Provenance: each value below was estimated by a machine-learned model emulating the named method, and none was calculated or measured. Some random noise has been added.

Note that the ML-estimated HSE06 pairwise binding energy for N at an interstitial site adjacent to Sr at a site normally held by Si in 4H-SiC (remark: all defects neutral) is 1.97 eV.
For a system consisting of the Ga-on-Zn substitution and an interstitial Au atom side by side in ZnTe (F-43m), the ML-estimated HSE06 defect-pair binding energy (all species neutral, positive for attraction) is 0.85 eV.
With ML-estimated HSE06, the pair binding energy (neutral charge states, negative if unbound) for Br at a site normally held by O and the S interstitial on neighbouring sites in monoclinic HfO2 is 2.97 eV.
If you need the pair binding energy (neutral charge states, negative if unbound) for the first-neighbour pair formed by a vacant Zr site and substitutional Co on the Si site in zircon, ZrSiO4, ML-estimated HSE06 gives 2.0 eV.
The table lists the ML-estimated HSE06 pair binding energy (neutral charge states, negative if unbound) for a single C atom replacing O next to a single Zn vacancy in ZnO (P63mc) as 0.9 eV.
For a system consisting of a single C atom replacing O as a nearest neighbour of the Pd_Ge substitutional defect in GeO2 (P3121), the ML-estimated HSE06 neutral complex binding energy is 2.96 eV.
Evaluating the binding energy (separated minus paired, all defects neutral) for a defect pair in ZnO with Ni on the Zn sublattice next to substitutional Ba on the Zn site with ML-estimated HSE06 gives 1.1 eV.
ML-estimated HSE06 binding energy (separated minus paired, all defects neutral) for the nearest-neighbour configuration of the Hf_i defect and one Zn atom in an interstitial position in In0.5Ga0.5As, with In and Ga in alternate (001) planes (the real alloy is mostly random): 0.7 eV.
ML-estimated HSE06 | the S-on-O substitution immediately neighbouring one Ta atom in place of a host Ti atom in TiO2 (I41/amd) | neutral-pair binding energy | 0.2 eV
Using ML-estimated HSE06, we find that the neutral-state binding energy for Zr at an interstitial site directly beside the Li interstitial in Al2O3 (R-3c) is about -0.15 eV.
Note that the ML-estimated HSE06 neutral-state binding energy for a complex of a single Si atom replacing O and Ga at a site normally held by Ti at nearest-neighbour separation in anatase TiO2 is about 0.47 eV.
ML-estimated HSE06 pair binding energy (energy of the isolated neutral defects minus that of the neutral pair) for the first-neighbour pair formed by substitutional F on the S site and substitutional Li on the Mo site in monolayer MoS2: 2.3 eV.
The neutral-pair binding energy (positive when the pair is more stable than its separate neutral parts) for one Zr atom in place of a host In atom adjacent to Bi substituting for In in In0.5Ga0.5As, with In and Ga in alternate (001) planes (the real alloy is mostly random), according to ML-estimated HSE06, is 0.7 eV.
Within ML-estimated HSE06, the binding energy (neutral pair relative to its separate neutral parts, positive if bound) for the nearest-neighbour pair of a single Ge atom replacing Te and substitutional Si on the Mo site in monolayer MoTe2 comes to about 1.5 eV.
The ML-estimated HSE06 result for the neutral-pair binding energy (positive when the pair is more stable than its separate neutral parts) of the nearest-neighbour pair of the Cl_C substitutional defect and Zn substituting for Si in 3C-SiC is 4.6 eV.
Next is the H-on-S substitution immediately neighbouring Sc at an interstitial site in bulk 2H-WS2, where ML-estimated HSE06 puts the neutral-state binding energy at 1.49 eV.
Density functional theory with ML-estimated HSE06 puts the pair binding energy (neutral charge states, negative if unbound) for a complex of the Sc interstitial and Pd on the Zr sublattice at nearest-neighbour separation in HfZrO4 (Pc) at about 7.4 eV.
What does ML-estimated HSE06 give for the pair binding energy of one Si atom in place of a host Se atom as a nearest neighbour of an adsorbed Ni atom in monolayer MoSe2 (remark: all defects neutral)? 2.4 eV.
